Calculated results with some random noise added

α-Al2O3, Ga on the Al site next to Y replacing an Al atom | approximate HSE06 | (0/-2) level measured from the valence band maximum 7.17 eV
monoclinic HfO2 (space group P21/c), N_i defect in the first coordination shell of the Sn-on-Hf substitution | approximate HSE06 | transition level above valence band (+3/+2) 1.16 eV
HfZrO4 (space group Pc), N substituting for O, an ordered alloy | approximate HSE06 (remark: the host may rearrange around N_O(+7); N_O(+7) may not be converged; the host may rearrange around N_O(+5); N_O(+5) may not be converged) | +7/+5 charge-state transition energy above the VBM 0.82 eV
cubic diamond (C), S on C's site | approximate HSE06 | ε(0/-1) − E_V 4.92 eV
bixbyite In2O3, Mo_In-N_O complex | approximate HSE06 | transition level above valence band (+2/+1) 2.41 eV
β-Ga2O3, C_O-In_Ga complex | approximate HSE06 (remark: the host may rearrange around C_O–In_Ga(+2)) | +2/0 charge-state transition energy above the VBM 2.11 eV